Within ML-r²SCAN, PtRu₂O₆ [C2/c, #15] is found to have an electronic permittivity of 16.3.